a-AsSbS (atomic ratio As:Sb:S = 32:11:57)
functional: ML-r2SCAN+D3
remark: a learned potential made the glass
energy of formation per atom: -0.1 eV/atom

a-Mg–Sr–Sc–O–N (33.8 at.% Mg, 12.8 at.% Sr, 4.6 at.% Sc, 39 at.% O and 9.7 at.% N)
functional: ML-r2SCAN meta-GGA
remark: a learned potential made the glass
energy of formation per atom: -2.3 eV/atom

a-GeSeS (atomic ratio Ge:Se:S = 39:43:18)
functional: ML-r2SCAN+D3
remark: a learned potential made the glass
energy of formation per atom: -0.2 eV/atom

amorphous S15Ge10Te75
functional: ML-r2SCAN+D3
remark: a learned potential made the glass
energy of formation per atom: 0.1 eV/atom

amorphous Si46Mg26Y17Ti11 oxide
functional: ML-r2SCAN meta-GGA
remark: a learned potential made the glass
energy of formation per atom: -3.1 eV/atom

a-Si–La–Al–O (14.8 at.% Si, 14.8 at.% La, 7.4 at.% Al and 63 at.% O)
functional: ML-r2SCAN meta-GGA
remark: a learned potential made the glass
energy of formation per atom: -3.3 eV/atom

a-Si–Al–Y–O (20.5 at.% Si, 12.6 at.% Al, 2.9 at.% Y and 64.1 at.% O)
functional: ML-r2SCAN meta-GGA
remark: a learned potential made the glass
energy of formation per atom: -3.0 eV/atom

amorphous Si65Mn35 oxide
functional: ML-r2SCAN meta-GGA
remark: a learned potential made the glass
energy of formation per atom: -2.5 eV/atom

a-GeSiSeS (atomic ratio Ge:Si:Se:S = 9:42:35:14)
functional: ML-r2SCAN+D3
remark: a learned potential made the glass
energy of formation per atom: -0.3 eV/atom

amorphous Mg54Ge46 oxynitride with 8% N
functional: ML-r2SCAN meta-GGA
remark: a learned potential made the glass
energy of formation per atom: -2.3 eV/atom

amorphous As61Al21Ta18 oxide
functional: ML-r2SCAN meta-GGA
remark: a learned potential made the glass
energy of formation per atom: -2.4 eV/atom

a-Ga–La–O–N (28.4 at.% Ga, 14 at.% La, 45.5 at.% O and 12.1 at.% N)
functional: ML-r2SCAN meta-GGA
remark: a learned potential made the glass
energy of formation per atom: -2.3 eV/atom

amorphous As91La9 oxide
functional: ML-r2SCAN meta-GGA
remark: a learned potential made the glass
energy of formation per atom: -1.9 eV/atom

a-GeAsSbTe (atomic ratio Ge:As:Sb:Te = 49:6:10:35)
functional: ML-r2SCAN+D3
remark: a learned potential made the glass
energy of formation per atom: 0.1 eV/atom

a-Si–Mg–Sr–O–N (30 at.% Si, 6.8 at.% Mg, 3.2 at.% Sr, 40.2 at.% O and 19.8 at.% N)
functional: ML-r2SCAN meta-GGA
remark: a learned potential made the glass
energy of formation per atom: -2.3 eV/atom

a-GaSiAsTeSe (atomic ratio Ga:Si:As:Te:Se = 16:15:36:26:7)
functional: ML-r2SCAN+D3
remark: a learned potential made the glass
energy of formation per atom: -0.1 eV/atom

amorphous Al51As34Ta15 oxide
functional: ML-r2SCAN meta-GGA
remark: a learned potential made the glass
energy of formation per atom: -2.7 eV/atom

a-SiAsS (atomic ratio Si:As:S = 27:6:67)
functional: ML-r2SCAN+D3
remark: a learned potential made the glass
energy of formation per atom: -0.5 eV/atom

a-Y–Si–Mg–O (16.8 at.% Y, 11.6 at.% Si, 11.6 at.% Mg and 60 at.% O)
functional: ML-r2SCAN meta-GGA
remark: a learned potential made the glass
energy of formation per atom: -3.3 eV/atom

amorphous Si94Sr6 oxynitride with 18% N
functional: ML-r2SCAN meta-GGA
remark: a learned potential made the glass
energy of formation per atom: -2.5 eV/atom

a-SiS (atomic ratio Si:S = 21:79)
functional: ML-r2SCAN+D3
remark: a learned potential made the glass
energy of formation per atom: -0.4 eV/atom

amorphous Y51Si46Al3 oxynitride with 12% N
functional: ML-r2SCAN meta-GGA
remark: a learned potential made the glass
energy of formation per atom: -3.2 eV/atom

amorphous Si55Sr30Sc15 oxynitride with 14% N
functional: ML-r2SCAN meta-GGA
remark: a learned potential made the glass
energy of formation per atom: -2.9 eV/atom

amorphous La44Sc33Si23 oxide
functional: ML-r2SCAN meta-GGA
remark: a learned potential made the glass
energy of formation per atom: -3.5 eV/atom

amorphous As80Al20 oxide
functional: ML-r2SCAN meta-GGA
remark: a learned potential made the glass
energy of formation per atom: -2.1 eV/atom

a-Sc–Si–La–O (15 at.% Sc, 12.4 at.% Si, 10.1 at.% La and 62.5 at.% O)
functional: ML-r2SCAN meta-GGA
remark: a learned potential made the glass
energy of formation per atom: -3.5 eV/atom

a-Si–Al–Y–O (23.6 at.% Si, 6.3 at.% Al, 5.3 at.% Y and 64.7 at.% O)
functional: ML-r2SCAN meta-GGA
remark: a learned potential made the glass
energy of formation per atom: -3.1 eV/atom

a-Si–Mg–Ti–O (26.8 at.% Si, 5.6 at.% Mg, 2.8 at.% Ti and 64.8 at.% O)
functional: ML-r2SCAN meta-GGA
remark: a learned potential made the glass
energy of formation per atom: -2.9 eV/atom

amorphous Sb32Ge31Se17S20
functional: ML-r2SCAN+D3
remark: a learned potential made the glass
energy of formation per atom: -0.1 eV/atom

a-GaGeAsS (atomic ratio Ga:Ge:As:S = 16:21:12:51)
functional: ML-r2SCAN+D3
remark: a learned potential made the glass
energy of formation per atom: -0.3 eV/atom

a-Si–Al–Sc–O–N (21.7 at.% Si, 15.2 at.% Al, 3.2 at.% Sc, 37.7 at.% O and 22.2 at.% N)
functional: ML-r2SCAN meta-GGA
remark: a learned potential made the glass
energy of formation per atom: -2.3 eV/atom

a-Al–Si–Y–O (27 at.% Al, 6.9 at.% Si, 4.6 at.% Y and 61.4 at.% O)
functional: ML-r2SCAN meta-GGA
remark: a learned potential made the glass
energy of formation per atom: -3.2 eV/atom